# Machine-learning estimates for materials that may not exist

When In2Cr2O5 [Immm] is calculated with ML-DFT (r2SCAN), the average volume per atom is 12.4 Å3/atom.